Formula & Space group & Theory & Shear modulus [GPa] \\
\hline
K₂TiBe₂SiO₇ & P3̄1m & ML-r²SCAN+U & 83 \\